1. SnSc2Ac2SiO (space group C2/m, #12): ML-r²SCAN bulk modulus K 70 GPa
2. NaReO4 (space group P-1): ML-r2SCAN+U (remark: without LO-TO splitting) highest Γ-point phonon frequency 1009 1/cm
3. InBa3N(100) surface (space group Pm-3m, #221): ML-r²SCAN surface energy 0.34 J m-2
4. RbAuMgS3 (space group R3m, #160): ML-HSEsol static relative permittivity 7.2
5. IrNiCoTa (space group Pmmm, #47): ML-r²SCAN ΔHf -0.39 eV/atom
6. Al0.6875Ga0.3125P/Al0.375Ga0.625P0.6875Sb0.3125 on GaAs(110): ML-HSE06 + SOC (remark: this method failed a lab check) valence band lineup (Al0.6875Ga0.3125P measured from Al0.375Ga0.625P0.6875Sb0.3125) -0.75 eV
7. Ni6Zn3La8Ca6 (space group C2/c, #15): ML-r²SCAN plasma frequency ωp 1.62 eV
8. TiGaBeN3(101) surface (space group C222, #21): ML-r²SCAN ionization energy 5.49 eV